The numbers that follow are not calculations or measurements: all are machine-learned estimates of what the specified method would give. Some random noise has been added.

Based on ML-estimated r2SCAN, the bulk-to-interface transfer energy (dopant energy at the best interface site minus that in the semiconductor) for one Mo atom in an interstitial position at the interface between ScPt3 (relaxed from COD 1523300) and Ge(001) (remark: an idealized interface) is estimated at about -1.52 eV.
For Ti-ended Ti2SnC(0001) (211 MAX structure) covered first with 6.8 atoms/nm² of C and then with Sb(0001) (remark: this method has passed no lab check, and failed one on pairs that react), we find the ML-estimated r2SCAN+rVV10 relaxed separation work to be about 1.1 J/m2.
The ML-estimated r2SCAN value of the dopant segregation energy (positive if the dopant prefers the semiconductor interior to every interface site) for a single Au interstitial at the boundary between Ge(001) and a film of NiGa (remark: an idealized interface) is about -2.3 eV.
If you need the relaxed work of separation for the Cu(001)/RuB2(110) (ruthenium diboride structure) interface after the addition of F impurities at 3.4e14 cm⁻² (remark: not checked against measurements), ML-estimated r2SCAN gives 1.7 J/m2.
The value we adopt for the ML-estimated r2SCAN relaxed interfacial work of separation of an overlayer of Cu(111) on Si-ended W5Si3(110) (W5Si3 structure) with S at a dose of 1.3e15 cm^-2 at the buried interface (remark: not checked against measurements) is 1.3 J/m².
The ML-estimated HSE06 data give the neutral binding energy (referenced to the two isolated neutral defects, positive if pairing is favoured) for a defect pair in bulk 2H-MoS2 with the Zr_i defect next to Nb substituting for Mo as 1.7 eV.
